# ML estimates for known or invented materials

ML-DFT-r2SCAN predicts that CaYAlZnGe4Rh4 (Pmm2) has a plasma frequency of 3.94 eV.
ML-r2SCAN+U gives MgZn₂O₄ (Cmcm, no. 63) a plasma frequency of 2.49 eV.
ML-DFT-r2SCAN gives PtZn₂In (P222, no. 16) a plasma frequency of 5.00 eV.
ML-DFT-r2SCAN gives EuNiAs₂ (P1̄, no. 2) a plasma frequency of 2.37 eV.
ML-DFT-r2SCAN predicts that Pt₃In (P6₃/mmc, no. 194) has a plasma frequency of 4.02 eV.
ML-r2SCAN+U predicts that Tl₂Ba₂MgCu₂O₈ (I4/mmm, no. 139) has a plasma frequency of 1.51 eV.
ML-DFT-r2SCAN predicts that MnCo₃Si₂W₄ (Cm, no. 8) has a plasma frequency of 2.07 eV.
ML-DFT-r2SCAN predicts that ZnCr₆N (P1̄, no. 2) has a plasma frequency of 1.63 eV.
ML-DFT-r2SCAN gives La₂Rh₂Pd₄B (P4/mmm, no. 123) a plasma frequency of 3.48 eV.
ML-DFT-r2SCAN predicts that LaZn₃OsPt (P6/mmm, no. 191) has a plasma frequency of 3.94 eV.
ML-DFT-r2SCAN predicts that Co₈Zn₄Ga₃Ge (C2/m, no. 12) has a plasma frequency of 3.61 eV.
ML-DFT-r2SCAN gives Ta₈Pt (I4/mmm, no. 139) a plasma frequency of 4.96 eV.
ML-DFT-r2SCAN gives La2HfZrAl6In4H4 (P4/nmm) a plasma frequency of 3.58 eV.
ML-r2SCAN, from the Fermi surface gives Hg₄W₃O₁₀ (I4/mmm, no. 139) a mean plasma frequency of 3.68 eV.
ML-DFT-r2SCAN gives CoAuP₂ (R3̄m, no. 166) a plasma frequency of 3.52 eV.
ML-DFT-r2SCAN predicts that In₃Ga₃FeCuNi₁₇ (P6₃/mcm, no. 193) has a plasma frequency of 3.10 eV.